All values below are estimates from a machine-learned model of what the named method would give, not calculations or measurements. Some random noise has been added.

[estimated HSE06] The binding energy (energy released when two neutral defects form a neutral pair) for a defect pair in InGaZnO4 (P2/m) with the O monovacancy next to As substituting for O is 2.0 eV.
The pair dissociation energy (energy needed to split the neutral pair into isolated neutral defects) obtained with estimated HSE06 for N on the O sublattice directly beside the Al_i defect in anatase TiO2 is 3.2 eV.
For the defect-pair binding energy (all species neutral, positive for attraction) for the first-neighbour pair formed by one Si atom in place of a host Mo atom and substitutional Ba on the Mo site in monolayer MoS2, the estimated HSE06 value is about 2.1 eV.
In the case of the nearest-neighbour pair of Bi substituting for F and the S_i defect in fluorite CaF2, the complex binding energy (sum of the two neutral formation energies minus that of the neutral pair) from estimated HSE06 is 4.57 eV.
In this work, the pairing energy (isolated neutral defects minus neutral pair, positive if bound) for a defect pair in Sc2O3 (Ia-3) with one Hf atom in an interstitial position next to an extra Cr atom between lattice sites at the estimated HSE06 level is 0.51 eV.
[estimated HSE06] The neutral binding energy (referenced to the two isolated neutral defects, positive if pairing is favoured) for one Pd atom in an interstitial position immediately neighbouring substitutional N on the O site in monoclinic HfO2 is about 3.8 eV.
In this work, the defect binding energy (pair and separate parts all uncharged, positive means bound) for an interstitial Na atom next to Pt at an interstitial site in ZnO at the estimated HSE06 level is 1.9 eV.
For a vacancy on the O sublattice as a nearest neighbour of a vacant O site in hafnon, HfSiO4, the estimated HSE06 defect-pair binding energy (all species neutral, positive for attraction) is about 0.9 eV.
Checked the estimated HSE06 pairwise binding energy for the nearest-neighbour pair of the Mo_i defect and Sb on the C sublattice in 3C-SiC (remark: all defects neutral) and got 0.40 eV.
The short answer is that the estimated HSE06 pair binding energy (neutral charge states, negative if unbound) for Bi occupying one Mo site and interstitial Mn side by side in bulk 2H-MoS2 is about 2.09 eV.
Result for a defect pair in rutile SnO2 with Sb at a site normally held by Sn next to a single Al interstitial, estimated HSE06 level, neutral binding energy (referenced to the two isolated neutral defects, positive if pairing is favoured): about -0.22 eV.
The short answer is that the estimated HSE06 binding energy (neutral pair relative to its separate neutral parts, positive if bound) for a single Bi atom replacing Si with Y on the Si sublattice as its nearest neighbour in hafnon, HfSiO4 is about 5.8 eV.
Entry for the 1NN complex of interstitial Cl with Au at an interstitial site in rock-salt MgO: estimated HSE06 defect-pair binding energy (all species neutral, positive for attraction) = 3.2 eV.
Estimated HSE06 defect-defect binding energy for the nearest-neighbour configuration of the W_i defect and a single Mo interstitial in hafnon, HfSiO4 (remark: all defects neutral): 1.6 eV.
Based on estimated HSE06, the pairing energy (isolated neutral defects minus neutral pair, positive if bound) for the 1NN complex of the W_i defect with one Co atom in an interstitial position in anatase TiO2 is estimated at 0.16 eV.
For a defect pair in wurtzite GaN with the Ti_i defect next to Zn on the Ga sublattice, the pair binding energy (neutral charge states, negative if unbound) expected from estimated HSE06 is 4.1 eV.
Density functional theory with estimated HSE06 puts the neutral complex binding energy for Na substituting for Sn and the Pd_i defect in adjacent positions in the SnO2 (P42/mnm) lattice at 5.3 eV.
